Machine-learning estimates, not calculations

an YRh2(111) (Fd-3m)/PdSb2(111) (Pa-3) junction was studied in ML-predicted r²SCAN+rVV10, where its ideal work of separation (W_sep) equals 3.43 J/m². a Ba3SnO(100) (Pm-3m)/HfSi2(010) (Cmcm) junction was studied in ML-predicted r²SCAN+rVV10, where its ideal work of separation (W_sep) equals 1.64 J/m². a ZrN(100) (Fm-3m)/TiSi(210) (Pnma) junction was studied in ML-predicted r²SCAN+rVV10, where its ideal work of separation (W_sep) equals 1.74 J/m². Within ML-predicted r²SCAN+rVV10, P6/mmm AlB2(0001) on Pm-3m PrB6(111) is found to have an ideal work of separation (W_sep) of 2.41 J/m². a SrRuO3(010) (Pnma)/YIr2(100) (Fd-3m) junction was studied in ML-predicted r²SCAN+rVV10, where its ideal work of separation (W_sep) equals 3.43 J/m². a NdSe(100) (Fm-3m)/YPd3(111) (Pm-3m) junction was studied in ML-predicted r²SCAN+rVV10, where its ideal work of separation (W_sep) equals 1.97 J/m². Within ML-predicted r²SCAN+rVV10, a MoSi2(001) (I4/mmm)/LaMg3(111) (Fm-3m) junction is found to have an ideal work of separation (W_sep) of 2.91 J/m². a Ti3Al(0001) (P63/mmc)/PdCu3(110) (Pm-3m) junction was studied in ML-predicted r²SCAN+rVV10, where its ideal work of separation (W_sep) equals 4.23 J/m².